A fitted model's guesses for possibly hypothetical materials:

Task: estimate the ML-r2SCAN+rVV10 result for Ba3Sr9Al4As9P3 (space group Pnma).
Answer: frequency of the highest phonon mode 395 1/cm

Task: estimate the ML-r2SCAN+rVV10 result for Ag2InGaTe2S2 (space group C2).
Answer: frequency of the highest phonon mode 343 1/cm

Task: estimate the ML-DFT (r2SCAN) result for InZr3F15 (space group R-3c).
Answer: frequency of the highest phonon mode 655 1/cm

Task: estimate the ML-r2SCAN+U result for SrLaCoRuO6 (space group Pc).
Answer: frequency of the highest phonon mode 710 1/cm

Task: estimate the ML-r2SCAN+rVV10 result for C12H24AtAgO6 (space group R-3).
Answer: frequency of the highest phonon mode 3268 1/cm

Task: estimate the ML-r2SCAN+rVV10 result for Sr33Se31S2 (space group Pmm2).
Answer: frequency of the highest phonon mode 227 1/cm

Q: What does ML-DFT (r2SCAN) give for Dy2OSe2 (space group Pnma)?
A: The frequency of the highest phonon mode is 533 1/cm.

Task: estimate the ML-DFT (r2SCAN) result for Er2(SO4)3 (space group R-3c).
Answer: frequency of the highest phonon mode 1298 1/cm

Task: estimate the ML-r2SCAN+rVV10 result for Ba3RuS5 (space group Pnma).
Answer: frequency of the highest phonon mode 399 1/cm

Q: What does ML-DFT (r2SCAN) give for Y3BiS6 (space group Ia-3)?
A: The frequency of the highest phonon mode is 335 1/cm.

Task: estimate the ML-DFT (r2SCAN) result for LiAl(PO4)F (space group C2/c).
Answer: frequency of the highest phonon mode 1205 1/cm

Task: estimate the ML-r2SCAN+rVV10 result for Sr3CdO4 (space group R32).
Answer: frequency of the highest phonon mode 497 1/cm

Q: What does ML-DFT (r2SCAN) give for RbSc2Cl7 (space group C2)?
A: The frequency of the highest phonon mode is 392 1/cm.

Task: estimate the ML-r2SCAN+rVV10 result for Ca5TeS4 (space group I4/m).
Answer: frequency of the highest phonon mode 328 1/cm

Q: What does ML-DFT (r2SCAN) give for BaSi(VO4)2 (space group Cm)?
A: The frequency of the highest phonon mode is 1053 1/cm.

Task: estimate the ML-r2SCAN+U result for Y2CoGeO6 (space group P2_1/c).
Answer: frequency of the highest phonon mode 690 1/cm

Task: estimate the ML-r2SCAN+U result for CaCdO2 (space group Pmmn).
Answer: frequency of the highest phonon mode 548 1/cm

Task: estimate the ML-r2SCAN+rVV10 result for K7ThInSe7 (space group C2/m).
Answer: frequency of the highest phonon mode 213 1/cm

Q: What does ML-DFT (r2SCAN) give for TlSc3O6 (space group Ia-3)?
A: The frequency of the highest phonon mode is 668 1/cm.

Task: estimate the ML-r2SCAN+rVV10 result for Hf16Zr7TiS8 (space group P3m1).
Answer: frequency of the highest phonon mode 356 1/cm

Q: What does ML-r2SCAN+rVV10 give for Ca4SiP4 (space group P4_2/nmc)?
A: The frequency of the highest phonon mode is 473 1/cm.

Q: What does ML-r2SCAN+rVV10 give for C12H24INaO6 (space group R-3)?
A: The frequency of the highest phonon mode is 3217 1/cm.

Task: estimate the ML-r2SCAN+rVV10 result for Ge6Sb4Te9As8Se3 (space group P4mm).
Answer: frequency of the highest phonon mode 235 1/cm

Task: estimate the ML-DFT (r2SCAN) result for Li2CaCeF8 (space group P1).
Answer: frequency of the highest phonon mode 580 1/cm